| Crystal | Symmetry | Case | Theory | Surface formation energy [J m-2] |
|---|---|---|---|---|
| N₂NbTa(202̄1) surface | P6̄m2 | - | ML-DFT (r2SCAN) | 3.0 |
| Hf₂Ni(310) surface | I4/mcm | - | ML-DFT (r2SCAN) | 2.1 |
| cadmium titanate(101̄7) surface | R3̄ | - | ML-r2SCAN+rVV10 | 1.1 |
| GaAlTe2 | R3m | (10-11) surface | ML-r2SCAN+rVV10 | 0.5 |
| CdSnS2 | Pna21 | (120) surface | ML-DFT (r2SCAN) | 0.3 |
| AsFS₂(102) surface | C2/c | - | ML-DFT (r2SCAN) | 0.1 |
| Ga₄Ge₁₄N₃O₃Ta₆(202̄1) surface | P6₃/mmc | - | ML-DFT (r2SCAN) | 1.2 |
| Nb₈OTa(114) surface | Immm | - | ML-DFT (PBEsol) | 2.4 |
| Fe₃InRh(130) surface | Cmcm | - | ML-DFT (PBEsol) | 1.9 |
| AgLiS₄SiSr(100) surface | I4̄ | - | ML-r2SCAN+rVV10 | 0.6 |
| Na3PdRh3O8 | R-3m | (01-18) surface | ML-DFT (r2SCAN) | 1.3 |
| B₁₁Co₁₄Fe₉Lu₆Sr(001) surface | P4/n | - | ML-DFT (r2SCAN) | 1.7 |
| Sc6Al8Cu8Pt | I4/mmm | (001) surface | ML-DFT (r2SCAN) | 1.6 |
| Hg4Bi3Se2S7 | Cm | (31-1) surface | ML-r2SCAN+rVV10 | 0.4 |
| CGe₃Tm₅(213̄2) surface | P6₃/mcm | - | ML-DFT (r2SCAN) | 1.3 |
| NdTaO4 | I-4 | (100) surface | ML-DFT (r2SCAN) | 0.9 |
| Ba2Sn | Fm-3m | (210) surface | ML-DFT (r2SCAN) | 0.4 |
| zinc metasilicate(210) surface | Pnma | - | ML-r2SCAN+rVV10 | 1.2 |
| Tl7Ca15Bi5O | R3m | (0001) surface | ML-r2SCAN+rVV10 | 0.7 |
| As₂GeTe₄(315̄) surface | C2/m | - | ML-DFT (r2SCAN) | 0.1 |
| CsK₃Li₁₂O₁₆Si₄(130) surface | I4/m | - | ML-DFT (r2SCAN) | 0.7 |
| HfAg7Hg8S7F13 | P21/c | (101) surface | ML-DFT (r2SCAN) | 0.3 |
| Mg₄RhSc₂(110) surface | I4/mmm | - | ML-DFT (r2SCAN) | 1.0 |
| WMoSe6 | P-1 | (10-2) surface | ML-r2SCAN+U+rVV10 | 0.3 |